ML-r²SCAN predicts that Ba3SrNb2O9 (P63/m, No. 176) has a static dielectric constant ε0 of 22.5.

ML-r²SCAN predicts that GaTaO4 (P2/c) has a static dielectric constant ε0 of 21.1.

ML-r²SCAN predicts that Zr3O3N2 (Cm, No. 8) has a static dielectric constant ε0 of 19.3.

ML-r2SCAN and r2SCAN+rVV10 predicts that Y8HoSc7Te24 (Pca21, No. 29) has a static dielectric constant ε0 of 18.5.

ML-r²SCAN predicts that CuAlSeMg (I212121, No. 24) has a static dielectric constant ε0 of 12.4.

ML-PBEsol+U gives Nd2Pt2O7 (Fd-3m) a static dielectric constant ε0 of 15.6.

ML-r2SCANh predicts that Sr3Ga3NbGe2O14 (P321) has a static dielectric constant ε0 of 14.9.

ML-r²SCAN gives NiPbGe2O6 (Cmcm, No. 63) a static dielectric constant ε0 of 13.8.